Neural-network predictions for possibly hypothetical materials (not calculations).

Calculations on a (10-1)-oriented surface of monoclinic Al4Zn13Ag4Ru intermetallic (C2/m) with ML-r²SCAN yield a surface energy γ of 1.04 J m⁻².
Calculations on a (312)-oriented surface of tetragonal CaZrRh2 intermetallic (P4/mmm) with ML-r²SCAN yield a surface energy γ of 1.45 J m⁻².
With ML-r²SCAN, we obtain for a (010)-oriented surface of monoclinic La6ScIn2 intermetallic (C2/m) a surface energy γ of 0.83 J m⁻².
Calculations on the (11-20) surface of Cs3BrCl2 (P-3m1) with ML-r2SCAN+rVV10 yield a surface energy γ of 0.21 J m⁻².